Neural-network predictions for real and hypothetical materials:

trigonal At2 Ge1 (P-3m1), interstitial germanium diffusion, path: the easiest by ML-r2SCAN on a learned potential's paths → migration barrier 0.50 eV
H in the Al matrix (T = 550 K) by ML-r²SCAN → free energy of segregation to grain boundaries -0.20 eV